Estimates for ideal, clean interfaces

{"compound": "lead sulfide (110)/silica(100) (P4₁2₁2) interface", "method": "ML-r2SCAN+rVV10", "interface separation energy [J m-2]": 1.76}